Predictions of a model fitted to DFT for known or invented materials

[ML-HSE06] CsSr2IO6 [P2_1/c]: estimated energy gap = 4.59 eV
[ML-r²SCAN with HSE06 band edges] Mg2Si5N8 [P2_1], interstitial nitrogen (remark: further charges may be stable): charge-state transition level (0/−) referenced to the VBM = 2.55 eV
[ML-r²SCAN+U] Tl4Cu2HgO4 (thallium copper mercury oxide) [Pm]: estimated energy gap = 0.83 eV
[ML-r²SCAN] W2B/In2AsP(001) stack: interface energy = 1.66 J m-2
[ML-r²SCAN+U and HSE06] CuSbPO6 [P1]: static relative permittivity = 8.2
[ML-r²SCAN+rVV10] B13H22S [P2_1]: shear modulus μ = 4.37 GPa
[ML-HSE06] MgGeN2 [I-42d], (001) surface, from the bulk band edges: valence band maximum below the vacuum level = 6.54 eV
[ML-r²SCAN+rVV10] amorphous Ge15Si21Te64 (remark: a learned potential made the glass): E-modulus = 19.2 GPa
[ML-r²SCAN+U] BaV2(P2O7)2 [P-1]: shear modulus μ = 43.0 GPa
[ML-r²SCAN+U] Cs4MnI3Cl3 [R-3c]: hole effective mass = 7.8 mₑ
[ML-r²SCAN+rVV10] a-TeZrOxNy (Te:Zr = 53:47, O:N = 74:26) (remark: a learned potential made the glass): density (d) = 5.47 g/cm^3
[ML-r²SCAN+rVV10] amorphous In37Si25Se32Nb6 (remark: a learned potential made the glass): energy of formation from the elements = -0.28 eV per atom
[ML-r²SCAN] Tl4Nb2S11 (thallium niobium sulfide) [C2]: formation energy per atom = -0.59 eV per atom
[ML-r²SCAN] Sr4Ti12Al5Pt5 [P-3m1], (0001) surface: surface formation energy = 0.50 J m-2
[ML-HSE06 with spin–orbit coupling] InAlAs (In fraction 0.8125)/InAlSb (In fraction 0.875) heterostructure, coherently strained to (001)-oriented In0.8125Ga0.1875Sb (remark: this method failed a lab check): valence band offset of In0.8125Al0.1875As with respect to In0.875Al0.125Sb = -0.25 eV
[ML-r²SCAN+rVV10] hexagonal PrBr3(10-10) with a monoclinic ZnWO4(111) overlayer (remark: this method failed a lab check): work of separation W_sep = 0.40 J m-2
[ML-r²SCAN and HSE06] NaAgXeO2 [Cm]: ε∞ = 3.98
[ML-r²SCAN] NiSbGe [Fddd], neutral vacant germanium site, germanium chemical potential at its upper limit: formation enthalpy = 0.61 eV
[ML-r²SCAN+rVV10 with HSE06 band edges] Cs2Te3 (cesium telluride) [Cmc2_1], holmium-for-tellurium substitution, growth conditions giving the lowest defect formation energy (remark: further charges may be stable): defect formation enthalpy with the Fermi energy at midgap = 2.28 eV
[ML-r²SCAN] Tl2MoO6 (thallium molybdenum oxide) [P2]: hole effective mass = 3.4 mₑ
[ML-r²SCAN] Al [Fm-3m], dilute V solute: solution energy referenced to the solute's elemental chemical potential = -0.74 eV
[ML-HSE06] LiV5S8 (lithium vanadium sulfide) [P4_2nm]: estimated energy gap = 0.93 eV
[ML-r²SCAN] amorphous Ta61Al19Hf13Si7 oxide (remark: a learned potential made the glass): static dielectric constant = 14.3
[ML-r²SCAN] Zn3Re gate electrode on ZrO2, with 2 interfacial O atoms per nm² (remark: a learned potential made the glass; this method failed a lab check): gate electrode EWF = 4.11 eV